Properties predicted by machine learning for known or invented materials.

Task: estimate the ML-r2SCAN meta-GGA result for amorphous Ti$_{0.52}$Al$_{0.28}$W$_{0.2}$ (remark: a learned potential made the glass).
Answer: average number of nearest neighbors per atom 12.3

Q: What does ML-r2SCAN meta-GGA give for TiInRu3PtC [P3m1]?
A: The electronic density of states N(E$_F$) with SO coupling is 0.433 per eV per atom.

Q: What does ML-r2SCAN meta-GGA give for a (110)-oriented surface of cubic Sr$_2$MgTeO$_6$ [#225]?
A: The energy of occupied surface states above the valence band maximum is 0.464 eV.

Q: What does ML-r2SCAN meta-GGA give for Zr3Cu3O [Fd-3m]?
A: The elastic stiffness C12 is 107 GPa.

Q: What does ML-r2SCAN+U give for monoclinic CsFe$_2$W$_2$O$_{10}$H$_3$ [#12]?
A: The B is 41 GPa.

Q: What does ML-r2SCAN meta-GGA give for Ni6SiC2 [Immm]?
A: The mean sound velocity v$_m$ is 3.58 km s⁻¹.

Task: estimate the ML-r2SCAN meta-GGA result for La2SrNi3 [P4/mmm].
Answer: lowest bare plasma energy over all polarisations 3.66 eV

Q: What does ML-r2SCAN meta-GGA give for hexagonal Ru$_5$Si$_3$ [#193]?
A: The elastic stiffness C33 is 413 GPa.